Learned estimates of DFT results for materials that may not exist:

Au3Pd2SrBa (No. 2) by ML-r²SCAN -> solar-weighted absorptance of an optically thick sample 49.1 %
Zn2Ga2O5 (R3m) by ML-r²SCAN -> first-order pressure coefficient of the electronic gap 26 meV/GPa